Crystal & Theory & Remark & Electron Schottky barrier [eV] \\
\hline
Ti (10-10)–ML PtTe2 interface & ML-r2SCAN+rVV10 with HSE06 band edges & this method failed a lab check & 1.32 \\
monolayer TiS3 on Y(0001) & ML-r2SCAN+rVV10 with HSE06 band edges & this method failed a lab check & -0.04 \\
monolayer SnSe2 on Ru(0001) & ML-r2SCAN+rVV10 with HSE06 band edges & this method failed a lab check & 0.31 \\
Tl (10-10)–ML WSSe (S side down) interface & ML-r2SCAN+rVV10 with HSE06 band edges & this method failed a lab check & 0.24 \\
Pt (100)–ML InSe interface & ML-r2SCAN+rVV10 with HSE06 band edges & this method failed a lab check & 0.64 \\
Al (111)–ML Bi2Se3 interface & ML-r2SCAN+rVV10 with HSE06 band edges & this method failed a lab check & -0.86 \\
ZrN (100)–ML Bi2Te3 interface & ML-r2SCAN+rVV10 with HSE06 band edges & this method failed a lab check & -0.89 \\
Sb (0001)–ML WSi2N4 interface & ML-r2SCAN+rVV10 with HSE06 band edges & this method failed a lab check & 1.22 \\
Cd (0001)–ML SnSe interface & ML-r2SCAN+rVV10 with HSE06 band edges & this method failed a lab check & 0.56 \\
NbN (100)–ML TiS3 interface & ML-r2SCAN+rVV10 with HSE06 band edges & this method failed a lab check & 0.08 \\
V (110)–ML PtTe2 interface & ML-r2SCAN+rVV10 with HSE06 band edges & this method failed a lab check & 1.06 \\
W (100)–ML PbI2 interface & ML-r2SCAN+rVV10 with HSE06 band edges & this method failed a lab check & 1.17 \\
PdBi2–ML HfS2 interface & ML-r2SCAN+rVV10 with HSE06 band edges & this method failed a lab check & 0.24 \\
ZrSiSe–ML HfSe2 interface & ML-r2SCAN+rVV10 with HSE06 band edges & this method failed a lab check & 0.31 \\
ZrN (100)–ML PtS2 interface & ML-r2SCAN+rVV10 with HSE06 band edges & this method failed a lab check & 0.90 \\
Ir (111)–ML PbI2 interface & ML-r2SCAN+rVV10 with HSE06 band edges & this method failed a lab check & 0.38 \\
TiSe2–ML BiOCl interface & ML-r2SCAN+rVV10 with HSE06 band edges & this method failed a lab check & 0.79 \\
Au (100)–ML BiOI interface & ML-r2SCAN+rVV10 with HSE06 band edges & this method failed a lab check & -0.31 \\
CoSi2 (111)–ML ZrS3 interface & ML-r2SCAN+rVV10 with HSE06 band edges & this method failed a lab check & 0.39 \\
Ga (010)–ML BiOBr interface & ML-r2SCAN+rVV10 with HSE06 band edges & this method failed a lab check & -0.29 \\
Re (10-10)–ML BiOBr interface & ML-r2SCAN+rVV10 with HSE06 band edges & this method failed a lab check & -0.48 \\
Ti3C2Cl2–ML h-BN interface & ML-r2SCAN+rVV10 with HSE06 band edges & this method failed a lab check & 3.57 \\
monolayer SnS2 on TiS2 & ML-r2SCAN+rVV10 with HSE06 band edges & this method failed a lab check & 0.89 \\
Ir (100)–ML BiOBr interface & ML-r2SCAN+rVV10 with HSE06 band edges & this method failed a lab check & -0.27 \\
RuO2 (110)–ML SnO interface & ML-r2SCAN+rVV10 with HSE06 band edges & this method failed a lab check & 2.32 \\
Ag (100)–ML WSe2 interface & ML-r2SCAN+rVV10 with HSE06 band edges & this method failed a lab check & 0.59 \\
Al (110)–ML WSSe (Se side down) interface & ML-r2SCAN+rVV10 with HSE06 band edges & this method failed a lab check & 0.69 \\
TiTe2–ML MoSi2N4 interface & ML-r2SCAN+rVV10 with HSE06 band edges & this method failed a lab check & 1.36 \\
Sb (01-12)–ML ZrS3 interface & ML-r2SCAN+rVV10 with HSE06 band edges & this method failed a lab check & 0.12 \\
VTe2–ML WSSe (Se side down) interface & ML-r2SCAN+rVV10 with HSE06 band edges & this method failed a lab check & 1.49 \\
VN (100)–ML WS2 interface & ML-r2SCAN+rVV10 with HSE06 band edges & this method failed a lab check & 0.30 \\